{"compound": "molybdenum sulfide selenide", "space_group": "#187", "system": "point defect V_Mo^{×}, Mo-rich conditions", "method": "ML-r2SCAN+rVV10", "energy of formation [eV]": 6.15}
{"compound": "SePt5P", "space_group": "#123", "system": "Se/Pt site exchange, charge: 0", "method": "ML-r2SCAN meta-GGA", "swap energy ΔE_swap for two nearby atoms [eV]": 2.27}
{"compound": "platinum gallium selenide (PtGaSe)", "space_group": "#14", "method": "ML-r2SCAN meta-GGA", "lattice contribution to the thermal conductivity at room temperature (directional average, single isotope per element, r2SCAN + BTE) [W/m-K]": 11.9}
{"compound": "hexagonal SrIn2P2(0001) deposited on cubic silicon(110)", "method": "ML-r2SCAN+rVV10 with HSE06 band edges", "ΔE_v (SrIn2P2 relative to Si) [eV]": 0.38}
{"compound": "In0.125Al0.875P/In0.3125Ga0.6875P on GaAs(001)", "method": "ML-HSE06+SOC", "remark": "this method failed a lab check", "ΔE_v (In0.125Al0.875P relative to In0.3125Ga0.6875P) [eV]": -0.43}
{"compound": "Zr-Co-Ru compound Zr6Co2Ru", "space_group": "#12", "method": "ML-r2SCAN meta-GGA", "Drude plasma frequency [eV]": 2.90}
{"compound": "hafnium titanium cobalt antimonide (HfTiCo2Sb2)", "space_group": "#6", "method": "ML-r2SCAN+rVV10", "modulus of rigidity [GPa]": 88}
{"compound": "Ba0.5Pb0.5ZrO3–Sr0.5Pb0.5ZrO3 heterointerface grown on SrTiO3(001)", "method": "an ML model of a dielectric-dependent hybrid+SOC", "remark": "this method failed a lab check", "ΔE_c (Sr0.5Pb0.5ZrO3 relative to Ba0.5Pb0.5ZrO3) [eV]": 0.35}
{"compound": "cubic LaRh2(100)/tetragonal InGaP2(001) [zincblende (100)]", "method": "ML-r2SCAN+rVV10 with HSE06 band edges", "remark": "this method failed a lab check", "n-type Schottky barrier [eV]": 0.89}
{"compound": "amorphous 54ZrO2-27Y2O3-19Al2O3 (mol%)", "method": "ML-r2SCAN meta-GGA", "remark": "a learned potential made the glass", "static dielectric constant": 18.3}
{"compound": "Ti2HgGe2As4Pb2Se16", "space_group": "#1", "method": "ML-r2SCAN meta-GGA", "conduction-band effective mass [mₑ]": 2.02}
{"compound": "copper vanadium telluride (CuV2Te4)", "space_group": "#227", "method": "ML-r2SCAN+rVV10", "Drude plasma frequency [eV]": 1.92}
{"compound": "AgNbO3/Ba0.5Pb0.5Zr0.75Ge0.25O3 on SrTiO3(001)", "method": "an ML model of a dielectric-dependent hybrid+SOC", "remark": "this method failed a lab check", "ΔE_c (Ba0.5Pb0.5Zr0.75Ge0.25O3 relative to AgNbO3) [eV]": 1.85}
{"compound": "KBa2HfTaO7", "space_group": "#129", "system": "temperature: 300", "method": "ML-r2SCAN meta-GGA", "lattice contribution to the thermal conductivity at room temperature (directional average, single isotope per element, r2SCAN + BTE) [W/m-K]": 4.0}
{"compound": "Sr-Pt-Cu-Al compound Sr2PtCuAl4", "space_group": "#38", "method": "ML-r2SCAN meta-GGA", "Drude plasma frequency [eV]": 4.18}
{"compound": "β-(Al0.375Ga0.625)2O3–β-AlIn0.5Ga0.5O3 heterointerface grown on β-Ga2O3(−201)", "method": "an ML model of a dielectric-dependent hybrid+SOC", "remark": "this method failed a lab check", "ΔE_c (β-AlIn0.5Ga0.5O3 relative to β-Al0.75Ga1.25O3) [eV]": -0.28}
{"compound": "Ta-Ru-Pt-W compound Ta8RuPt3W4", "space_group": "#225", "system": "(110) slab", "method": "ML-r2SCAN meta-GGA", "meta-GGA (r2SCAN) adsorption energy for *F [eV]": -2.17}
{"compound": "V-W-Mo compound V2WMo3", "space_group": "#65", "method": "ML-r2SCAN meta-GGA", "enthalpy of formation [eV/atom]": -0.11}
{"compound": "P63/mmc V2GaC(0001) on Pm-3m LaAlO3(110)", "method": "ML-r2SCAN+rVV10 with HSE06 band edges", "remark": "this method failed a lab check", "n-type Schottky barrier [eV]": 0.62}
{"compound": "tetragonal diplatinum silicide (112)/polar orthorhombic zirconia(100), coincidence cell 4", "method": "ML-r2SCAN+rVV10 with HSE06 band edges", "remark": "this method failed a lab check", "n-type Schottky barrier [eV]": 1.61}
{"compound": "LuCuAl", "space_group": "Fd-3m", "system": "(211) surface", "method": "ML-DFT (PBEsol)", "γ_surf [J/m²]": 1.62}
{"compound": "stack with Zr oxide between amorphous SiO2 and amorphous HfO2 at a coverage of 10.9×10¹⁴ cations/cm²", "method": "ML-r2SCAN meta-GGA", "remark": "a learned potential made the glass; this method failed a lab check; the HfO2 is largely crystalline", "ΔVt [V]": -0.091}
{"compound": "MgTl2SiS6", "space_group": "P1", "system": "neutral S vacancy, S-rich", "method": "ML-r2SCAN meta-GGA", "energy of formation [eV]": 0.95}
{"compound": "C9H10Br2CuN2", "space_group": "P-1", "method": "ML-r2SCAN+rVV10", "predicted energy gap [eV]": 1.24}